Surrogate-model predictions

formula; symmetry; system; theory; migration barrier [eV]
InP; F-43m; Ru migration by the interstitial mechanism, zinc-blende, charge +3; surrogate hybrid DFT (HSE06); 1.56